Machine-learning estimates, not calculations

Compound & Space group & System & Theory & Result \\
\hline
4H-SiC & - & Cl_Si–V_Si pair, q = +1 & ML-predicted r2SCAN & migration barrier 5.8 eV \\
YOF & R-3m & diffusing Au interstitials in the +1 charge state, rhombohedral & ML-estimated r2SCAN & diffusion barrier 1.32 eV \\